Q: What does ML-r²SCAN give for zinc germanium nitride(0 1 0) (Pna2₁, No. 33)?
A: The surface energy per unit area is 1.85 J m⁻².

Q: What does ML-r2SCAN+rVV10 with HSE06 band edges give for ScPt₃(100) on a tetragonal PbTiO₃(100) substrate (remark: this method failed a lab check)?
A: The Schottky barrier height for electrons is 0.40 eV.

Q: What does ML-r2SCAN+rVV10 give for Bi₂O₂Se(101) on a CdCl₂(0001) substrate, coincidence cell 2 (remark: this method failed a lab check)?
A: The work of separation is 0.19 J m⁻².

Task: estimate the ML-r2SCAN+D4 result for ZrCeTeBr₂ (P6₃/mmc, No. 194).
Answer: bulk modulus 27.0 GPa

Q: What does ML-HSE06 + SOC give for Al0.5Ga0.5As0.3125P0.6875/Al0.3125Ga0.6875As0.6875P0.3125 on GaAs(110) (remark: this method failed a lab check)?
A: The valence-band offset (Al₀.₅Ga₀.₅As₀.₃₁₂₅P₀.₆₈₇₅ minus Al₀.₃₁₂₅Ga₀.₆₈₇₅As₀.₆₈₇₅P₀.₃₁₂₅) is -0.23 eV.

Task: estimate the ML-r²SCAN result for a ScPt/SiGe(110) stack.
Answer: interfacial energy 0.46 J m⁻²

Q: What does ML-r2SCAN with hybrid band edges give for a SiGe channel with a Zn₀.₉Si₀.₁O₁.₁ dielectric (remark: a learned potential made the glass; this method failed a lab check)?
A: The electron barrier height is -0.23 eV.

Task: estimate the ML-r²SCAN result for La₃Ca₂Sb₃O₁₄ (R3̄m, No. 166).
Answer: static k value 17.8

Q: What does ML-r²SCAN give for Sn₂CaGe₂ClF₉ (P1̄, No. 2)?
A: The mh* is 2.79 mₑ.

Q: What does ML-r²SCAN give for CrW₅ (Cmmm, No. 65)?
A: The bulk modulus is 307 GPa.

Q: What does ML-r²SCAN give for MoRb₄S₅ (P2₁, No. 4)?
A: The predicted band gap is 0.63 eV.

Task: estimate the ML-r²SCAN result for amorphous Hf66S34 oxide (remark: a learned potential made the glass).
Answer: dielectric constant κ (static) 11.5

Task: estimate the ML-r²SCAN result for NiCu₆Dy₂Ba₄O₁₅ (Amm2, No. 38).
Answer: elastic shear modulus 59 GPa

Task: estimate the ML-r2SCAN+rVV10, quasi-harmonic to first order result for SnZnBaSe₄ (I222, No. 23).
Answer: mean linear thermal expansion coefficient at room temperature from r2SCAN 14.0 ppm/K

Q: What does ML-PBEsol give for Ni₄Th₄Lu₃Tm (P6̄2m, No. 189)?
A: The ΔEf is -0.26 eV/atom.

Q: What does ML-r2SCAN+D3 give for amorphous Si43Sb22S23Te12 (remark: a learned potential made the glass)?
A: The predicted electronic band gap ignoring tail states is 1.38 eV.

Task: estimate the ML model of the study of a defect (r2SCAN, against HSE06's band edges) result for Seᵢ in Zn₂CaSrAs₃ (C2/m, No. 12) (remark: further charges may be stable).
Answer: ΔHf of the defect at EF = E_VBM + Eg/2 in its most favorable growth limit 2.94 eV

Task: estimate the ML-r²SCAN result for a neutral V vacancy in Zr6V9Si2B8C6 (P31m) (V-rich).
Answer: defect formation energy 3.78 eV

Q: What does ML-r²SCAN give for v_Al (q = 0) in Al₄HfSi₂C₆ (P3̄m1, No. 164) (under aluminum-rich conditions)?
A: The defect formation energy is 3.94 eV.

Q: What does ML-r²SCAN give for Si4SrIr (C2/c)?
A: The ΔEf is -0.42 eV/atom.

Q: What does ML-r²SCAN give for ScAgSe₂O₈(0 1 0) (P1̄, No. 2) (from the bulk band edges)?
A: The ionization potential is 7.28 eV.

Task: estimate the ML-r²SCAN result for Ru₄Co₃O₁₂(1 1 0) (Im3̄, No. 204).
Answer: energy of chlorine adsorption with the regularized-restored SCAN (r²SCAN) functional -0.81 eV

Task: estimate the ML-HSE06 + SOC result for the CdS/Ga₀.₉₃₇₅Al₀.₀₆₂₅As heterojunction (substrate: GaAs(001)) (remark: this method failed a lab check).
Answer: conduction-band offset (Al₀.₀₆₂₅Ga₀.₉₃₇₅As minus CdS) 0.63 eV

Task: estimate the ML-r2SCAN+rVV10 result for Tl₂Al₃S(0 0 1) (Pmmn, No. 59).
Answer: surface energy per unit area 0.31 J m⁻²

Task: estimate the ML-r2SCAN with HSE06's shift result for silicon titanium oxide glass (Ti/(Si+Ti) = 0.44) (remark: a learned potential made the glass; this method failed a lab check).
Answer: predicted Eg (Tauc) 4.60 eV

Task: estimate the ML-r2SCAN with hybrid band edges result for amorphous Ti0.8Nd0.2O1.9 on 4H-SiC (remark: a learned potential made the glass; this method failed a lab check; 4f levels left out).
Answer: electron barrier height -0.37 eV

Q: What does ML-r2SCAN+rVV10 give for Be₃Te₂Se(3 1 0) (Cmc2₁, No. 36)?
A: The surface energy per unit area is 0.55 J m⁻².

Task: estimate the ML-r2SCAN+rVV10 result for Sn₃Zn₃P₄ (P1, No. 1).
Answer: elastic shear modulus 34.0 GPa

Task: estimate the ML model of the study of a defect (r2SCAN, against HSE06's band edges) result for interstitial Li in Cu2CdSnSe2S2 (C2) (remark: further charges may be stable).
Answer: ΔHf of the defect at EF = E_VBM + Eg/2 in its most favorable growth limit 0.67 eV

Q: What does ML-r²SCAN give for the (100) surface of KAlS2 (I4/mcm)?
A: The ionization potential is 6.16 eV.

Task: estimate the ML-r2SCAN+rVV10 result for WBaS₄ (I4₁/acd, No. 142).
Answer: ΔEf -1.24 eV/atom

Q: What does ML-r2SCAN+rVV10 with HSE06 band edges give for Mg₄Ta₂O₉(0001)/BaCO₃(100)?
A: The valence-band offset (Mg₄Ta₂O₉ minus BaCO₃) is -0.05 eV.